Surrogate-model predictions

| Formula | Theory | Remark | Result |
|---|---|---|---|
| Pm-3m Po(100) on P63mc CdSe(11-20) | estimated r2SCAN+rVV10 | this method failed a lab check: work of separation | work of separation per unit area 0.4 J/m2 |
| TiSi(210)/Rb2TeCl6(100) stack | estimated r2SCAN+rVV10 | this method failed a lab check: work of separation | work of separation per unit area 0.4 J/m2 |
| NbO(100)/BaCu2Se2(100) stack | estimated r2SCAN+rVV10 | this method failed a lab check: work of separation | work of separation per unit area 2.7 J/m2 |
| SiC2N4(110)/Ag2O(110) stack | estimated r2SCAN+rVV10 | - | work of separation per unit area 0.5 J/m2 |
| TmMg(100)/WC(10-10) stack | estimated r2SCAN+rVV10 | - | work of separation per unit area 4.1 J/m2 |
| HfTe3(001)/cubic ZnS(100) stack | estimated r2SCAN+rVV10 | this method failed a lab check: work of separation | work of separation per unit area 0.4 J/m2 |
| Bi2Ir2O7(100)/ferroelectric orthorhombic ZrO2(110) stack | estimated r2SCAN+rVV10 | this method failed a lab check: work of separation | work of separation per unit area 1.3 J/m2 |
| TiSi2(021) [Cmcm]/TiAl(101) stack | estimated r2SCAN+rVV10 | - | work of separation per unit area 3.1 J/m2 |
| rhombohedral LaAlO3(11-20)/Cu2SiS3(010) stack | estimated r2SCAN+rVV10 | - | work of separation per unit area 1.4 J/m2 |
| Hf5Al3N(10-11)/BAs(110) stack | estimated r2SCAN+rVV10 | this method failed a lab check: work of separation | work of separation per unit area 2.6 J/m2 |
| RuAl(110)/TiSi(001) stack | estimated r2SCAN+rVV10 | this method has passed no lab check, and failed one on pairs that react | interface separation energy 3.8 J/m2 |
| Pt3Ge2(100)/Ta(110) stack | estimated r2SCAN+rVV10 | - | work of separation per unit area 4.5 J/m2 |
| P63/mmc Zn(0001) on Fd-3m Si(111) | estimated r2SCAN+rVV10 | this method failed a lab check: work of separation | work of separation per unit area 1.8 J/m2 |
| ZrSiS(001)/Ba3W2O9(01-12) stack | estimated r2SCAN+rVV10 | this method failed a lab check: work of separation | work of separation per unit area 0.6 J/m2 |
| V3S(110)/PbSe(100) stack | estimated r2SCAN+rVV10 | this method failed a lab check: work of separation | work of separation per unit area 1.5 J/m2 |
| MoB(001)/Gd2BiO2(103) stack | estimated r2SCAN+rVV10 | - | work of separation per unit area 2 J/m2 |